Neural-network predictions for possibly hypothetical materials (not simulated directly):

[ML-HSE06] SrFeSi2O6 (space group C2221): estimated band gap E_g = 3.5 eV
[ML-r²SCAN] InBiTeO6 (space group P-31c), neutral O vacancy, O-rich: ΔE_f = 2.7 eV
[an ML model of a calculation of effective masses (r2SCAN on HSE06's structure, without spin-orbit coupling)] W2Na2O7 (space group Cmce): average effective mass of holes = 5 mₑ
[ML-HSE06] C12H15NO4S (space group P-1): electronic contribution to the dielectric constant = 2.7
[ML-r²SCAN] F in Ag at 700 K: Gibbs energy of GB segregation = -0.6 eV
[ML-r2SCAN+rVV10] a-S69Ga17Si14 (remark: a learned potential made the glass): formation energy = -0.5 eV/atom
[ML-r2SCAN+rVV10] K6IF5 (space group C2/m): CBM effective mass = 0.5 mₑ
[ML-r2SCAN+rVV10 with HSE06 band edges] P4/mmm TiAlN2(001) [rock salt (100)] on Pm-3m ScF3(100) (remark: this method failed a lab check): n-type SBH = 1.2 eV